According to ML-r²SCAN, MnMo3C2 (Imm2) has a μ0M of 0.004 T.

According to ML-r²SCAN, the (10-11) surface of Ag2TaSbO6 (R-3) has an isotropic part of the surface stress tensor (positive for tension) of -0.89 N/m.